Crystal & Symmetry & Method & Predicted band-gap energy [eV] \\
\hline
Ni2SbTe & P-6m2 & ML-HSE06 & 0.00 \\